Machine-learning estimates, not calculations

Task: estimate the ML-HSE06 result for Ag on the Hf site paired with a N atom at an interstitial site in o-HfO2 (Pca21).
Answer: binding energy with pair and constituents neutral 4.21 eV